Estimated by a model fitted to DFT

Crystal & Space group & System & Method & Remark & Result \\
\hline
silicon & - & 1NN complex of interstitial Cr with C at an interstitial site & estimated HSE06 & shallow levels aren't counted & +1/0 level, VBM-referenced 0.25 eV \\
wurtzite AlN & - & 1NN complex of the Na_i defect with Si at a site normally held by N & ML-predicted HSE06 & - & neutral binding energy 4.02 eV \\
cubic Y2O3 & Ia-3 & Mg_Y-Ni_i pair & ML-estimated HSE06 & - & binding energy of the complex formed via Mg_Y(0) + Ni_i(+2) → Mg_Y–Ni_i(+2) 1.33 eV \\
hexagonal La2O3 & - & Br replacing an O atom paired with a Re atom occupying a La site & ML-estimated HSE06 & shallow levels aren't counted & location of ε(+1/0) above the valence band edge 4.18 eV \\
4H-SiC & P63mc & Cl substituting for C and Cl substituting for C on neighbouring sites & ML-predicted HSE06 & shallow levels aren't counted & transition level above valence band (+1/0) 2.39 eV \\
monoclinic HfO2 & P21/c & K at a Hf site paired with Ti in place of one Hf atom & surrogate HSE06 & shallow levels aren't counted & CBM-referenced depth of ε(0/-1) 4.65 eV \\
anatase (TiO2) & - & substitutional Y on the Ti sublattice beside Sn replacing a Ti atom & ML-predicted HSE06 & - & binding energy (positive if they attract) (Fermi level at the host's own trapped hole's level) 0.04 eV \\
wurtzite GaN & P63mc & nearest-neighbor pair of a V_Ga vacancy and a S_N substitution & ML-HSE06 & shallow levels aren't counted & (-1/-2) level measured from the valence band maximum 1.89 eV \\